Machine-learning estimates, not calculations

## Hf0.5Zr0.5O2 in hafnia's polar orthorhombic form, with Hf and Zr in alternate (001) planes, Sc_Zr-N_i pair
surrogate HSE06 results
remark: shallow levels aren't counted
transition level above valence band (0/-2): 2.8 eV

## wurtzite GaN, Cr_i defect and As on the N sublattice side by side
ML-HSE06 results
remark: shallow levels aren't counted
thermodynamic +1/0 level above the valence band: 2.73 eV